Estimates for ideal, clean interfaces

Q: What does ML-r2SCAN+rVV10 give for ZrNi$_{3}$(10$\bar{1}$0) on FePt(001)?
A: The work of separation is 4.65 J/m².